Predictions of a model fitted to DFT (not calculations)

With ML-r2SCAN+rVV10, we obtain for K(110)/Al₂O₃(01−12) (corundum type) (remark: this method failed a lab check) an interfacial work of separation of 0.57 J m⁻². Calculations on Rh(111)/Sr-terminated cubic perovskite-type SrMoO₃(001) with ML-r2SCAN+rVV10 (remark: this method failed a lab check) yield an interfacial work of separation of 1.61 J m⁻². Calculations on Sn(100)/C(110) (diamond type) with ML-r2SCAN+rVV10 (remark: this method failed a lab check) yield an interfacial work of separation of 2.48 J m⁻². With ML-r2SCAN+rVV10, we obtain for Rh(001)/X1 oxyorthosilicate-type La₂SiO₅(−101) (remark: this method failed a lab check) an interfacial work of separation of 1.38 J m⁻². With ML-r2SCAN+rVV10, we obtain for TiAl(101) on Zr-ended ZrB2(0001) (aluminium diboride structure) (remark: this method failed a lab check) an interfacial work of separation of 3.87 J m⁻². With ML-r2SCAN+rVV10, we obtain for Re(0001) on HfO2(100) (polar orthorhombic hafnia structure) (remark: this method failed a lab check) an interfacial work of separation of 1.76 J m⁻². Calculations on Cu(001)/rock salt-type TiN(001) with ML-r2SCAN+rVV10 (remark: this method failed a lab check) yield an interfacial work of separation of 1.93 J m⁻². Calculations on Mg(0001)/Al-terminated aluminium diboride-type AlB₂(10−14) with ML-r2SCAN+rVV10 (remark: this method failed a lab check) yield an interfacial work of separation of 1.72 J m⁻². Calculations on Pt(111)/CuAl2-type Mo₂B(101) with ML-r2SCAN+rVV10 (remark: this method failed a lab check) yield an interfacial work of separation of 4.98 J m⁻². Calculations on Co(0001)/Hf-terminated aluminium diboride-type HfB₂(0001) with ML-r2SCAN+rVV10 (remark: this method failed a lab check) yield an interfacial work of separation of 5.00 J m⁻². With ML-r2SCAN+rVV10, we obtain for CuPd(110)/Ti-terminated 211 MAX-type Ti₂SC(0001) (remark: this method failed a lab check) an interfacial work of separation of 4.65 J m⁻². With ML-r2SCAN+rVV10, we obtain for Tl(0001)/rutile-type IrO₂(101) (remark: this method failed a lab check) an interfacial work of separation of 1.58 J m⁻².